{"compound": "amorphous Si71Zr16Te13 oxide", "method": "ML-r²SCAN+rVV10", "remark": "a learned potential made the glass", "modulus of elasticity in tension [GPa]": 62}
{"compound": "amorphous Co50P27Zr18B5", "method": "ML-r2SCAN", "remark": "a learned potential made the glass; the modulus is about 15% above a fully relaxed glass's", "modulus of elasticity in tension [GPa]": 168}
{"compound": "amorphous (HfO2)0.773(Al2O3)0.141(La2O3)0.086", "method": "ML-r²SCAN+rVV10", "remark": "a learned potential made the glass", "modulus of elasticity in tension [GPa]": 135}
{"compound": "amorphous Ti88H12 (at.%, 2.372 g/cc)", "method": "ML-r²SCAN+rVV10", "remark": "a learned potential made the glass", "modulus of elasticity in tension [GPa]": 106}
{"compound": "amorphous Si0.87Sr0.13O1.31N0.37", "method": "ML-r²SCAN+rVV10", "remark": "a learned potential made the glass", "modulus of elasticity in tension [GPa]": 90}
{"compound": "amorphous La2O3–Bi2O3 (89 mol% La2O3, 11 mol% Bi2O3)", "method": "ML-r²SCAN+rVV10", "remark": "a learned potential made the glass", "modulus of elasticity in tension [GPa]": 71}
{"compound": "amorphous (ZnO)0.59(SiO2)0.41", "method": "ML-r²SCAN+rVV10", "remark": "a learned potential made the glass", "modulus of elasticity in tension [GPa]": 77}
{"compound": "amorphous Si51Ag9S40", "method": "ML-r²SCAN+rVV10", "remark": "a learned potential made the glass", "modulus of elasticity in tension [GPa]": 54}
{"compound": "amorphous Ge9Te45S46 (at.%)", "method": "ML-r²SCAN+rVV10", "remark": "a learned potential made the glass", "modulus of elasticity in tension [GPa]": 16.9}
{"compound": "amorphous (MgO)0.649(ZrO2)0.27(B2O3)0.081", "method": "ML-r²SCAN+rVV10", "remark": "a learned potential made the glass", "modulus of elasticity in tension [GPa]": 122}
{"compound": "amorphous Si15C78O7 (at.%, 2.133 g/cc)", "method": "ML-r²SCAN+rVV10", "remark": "a learned potential made the glass", "modulus of elasticity in tension [GPa]": 174}
{"compound": "amorphous (SrO)0.69(GeO2)0.17(BaO)0.14", "method": "ML-r²SCAN+rVV10", "remark": "a learned potential made the glass", "modulus of elasticity in tension [GPa]": 51.9}
{"compound": "amorphous Ti4Te76S20 (at.%)", "method": "ML-r²SCAN+rVV10", "remark": "a learned potential made the glass", "modulus of elasticity in tension [GPa]": 19.2}
{"compound": "amorphous Ge61Si18Ti21", "method": "ML-r²SCAN+rVV10", "remark": "a learned potential made the glass", "modulus of elasticity in tension [GPa]": 99}
{"compound": "amorphous La45Ti33Hf22 oxide", "method": "ML-r²SCAN+rVV10", "remark": "a learned potential made the glass", "modulus of elasticity in tension [GPa]": 101}
{"compound": "amorphous Ti42B31Si27 oxide", "method": "ML-r²SCAN+rVV10", "remark": "a learned potential made the glass", "modulus of elasticity in tension [GPa]": 63}
{"compound": "amorphous C31H69 (1.738 g/cc)", "method": "ML-r²SCAN+rVV10", "remark": "a learned potential made the glass", "modulus of elasticity in tension [GPa]": 74}
{"compound": "amorphous Al0.64Hf0.21Si0.15O0.67N0.67", "method": "ML-r²SCAN+rVV10", "remark": "a learned potential made the glass", "modulus of elasticity in tension [GPa]": 180}
{"compound": "In₂₅.₇Mg₁₁.₆Ti₄.₁O₅₈.₅ glass", "method": "ML-r²SCAN+rVV10", "remark": "a learned potential made the glass", "modulus of elasticity in tension [GPa]": 114}
{"compound": "amorphous Ba14Te24S62 (at.%)", "method": "ML-r²SCAN+rVV10", "remark": "a learned potential made the glass", "modulus of elasticity in tension [GPa]": 18.4}
{"compound": "amorphous (Nb2O5)0.418(HfO2)0.582", "method": "ML-r²SCAN+rVV10", "remark": "a learned potential made the glass", "modulus of elasticity in tension [GPa]": 93}
{"compound": "amorphous As56Sb12Te32 (at.%)", "method": "ML-r²SCAN+rVV10", "remark": "a learned potential made the glass", "modulus of elasticity in tension [GPa]": 23.8}
{"compound": "amorphous Sn78Cu12In10 oxide", "method": "ML-r²SCAN+rVV10", "remark": "a learned potential made the glass", "modulus of elasticity in tension [GPa]": 123}
{"compound": "amorphous Zr38Hf32Lu30 oxynitride with 48% N", "method": "ML-r²SCAN+rVV10", "remark": "a learned potential made the glass", "modulus of elasticity in tension [GPa]": 142}
{"compound": "Fe48Hf20Y14P18 glass (at.%)", "method": "ML-r2SCAN", "remark": "a learned potential made the glass; the modulus is about 15% above a fully relaxed glass's", "modulus of elasticity in tension [GPa]": 104}
{"compound": "amorphous (Nb2O5)0.333(TiO2)0.333(HfO2)0.24(ZrO2)0.093", "method": "ML-r²SCAN+rVV10", "remark": "a learned potential made the glass", "modulus of elasticity in tension [GPa]": 97}
{"compound": "amorphous (Al2O3)0.485(SiO2)0.462(Ta2O5)0.054", "method": "ML-r²SCAN+rVV10", "remark": "a learned potential made the glass", "modulus of elasticity in tension [GPa]": 114}
{"compound": "amorphous Ge17Sb11Se19S53 (at.%)", "method": "ML-r²SCAN+rVV10", "remark": "a learned potential made the glass", "modulus of elasticity in tension [GPa]": 14.7}
{"compound": "amorphous (Ta2O5)0.66(Y2O3)0.34", "method": "ML-r²SCAN+rVV10", "remark": "a learned potential made the glass", "modulus of elasticity in tension [GPa]": 99}
{"compound": "amorphous Ge21Si34Se11S34 (at.%)", "method": "ML-r²SCAN+rVV10", "remark": "a learned potential made the glass", "modulus of elasticity in tension [GPa]": 36.6}
{"compound": "amorphous La0.43Al0.39Zr0.18O0.68N0.61", "method": "ML-r²SCAN+rVV10", "remark": "a learned potential made the glass", "modulus of elasticity in tension [GPa]": 104}
{"compound": "amorphous Ge15Sb20Te14S51 (at.%)", "method": "ML-r²SCAN+rVV10", "remark": "a learned potential made the glass", "modulus of elasticity in tension [GPa]": 18.1}